{"formula": "ordered Na0.5K1.5PbO3", "sg": "#12", "xc": "ML-r²SCAN", "hole mass [m_e]": 5.9}
{"formula": "CeBr2Cl6", "sg": "C2/c", "xc": "ML-r2SCAN+rVV10", "hole mass [m_e]": 5.4}
{"formula": "BeSiHgTeO7", "sg": "#5", "xc": "ML-r²SCAN", "hole mass [m_e]": 3.05}
{"formula": "TiCrSn2Mo2O15", "sg": "P-1", "xc": "ML-r2SCAN+rVV10", "hole mass [m_e]": 5.9}
{"formula": "SbRhS", "sg": "P213", "xc": "ML-r²SCAN", "hole mass [m_e]": 0.43}
{"formula": "ordered Ba2Si0.75Ge0.25O4", "sg": "#160", "xc": "ML-r²SCAN", "hole mass [m_e]": 7.8}
{"formula": "Sn3Pa2O8", "sg": "#55", "xc": "ML-r2SCAN+U", "hole mass [m_e]": 1.72}
{"formula": "Bi2O2ICl", "sg": "P4/nmm", "xc": "ML-r2SCAN+rVV10", "hole mass [m_e]": 0.96}
{"formula": "MgSeO3·2H2O", "sg": "P21/c", "xc": "ML-r²SCAN", "hole mass [m_e]": 7.0}
{"formula": "C10H8MgCl4N2", "sg": "#14", "xc": "ML-r2SCAN+rVV10", "hole mass [m_e]": 5.7}
{"formula": "Tc2H2BrClF12", "sg": "I-42d", "xc": "ML-r2SCAN+rVV10", "hole mass [m_e]": 35}
{"formula": "B6H15Cl2N", "sg": "#2", "xc": "ML-r2SCAN+rVV10", "hole mass [m_e]": 10.4}
{"formula": "K3VSe4", "sg": "#217", "xc": "ML-r2SCAN+rVV10", "hole mass [m_e]": 1.24}
{"formula": "Pb5La2S8", "sg": "#12", "case": "carriers: holes", "xc": "ML-HSE06 with spin-orbit coupling where it matters, averaged at 300 K, over all directions", "mean hole mass in HSE06 [mₑ]": 0.50}
{"formula": "CaHScS3", "sg": "#189", "xc": "ML-r2SCAN+rVV10", "hole mass [m_e]": 0.83}
{"formula": "Sr3BiBr3", "sg": "#221", "xc": "ML-r2SCAN+rVV10", "hole mass [m_e]": 0.39}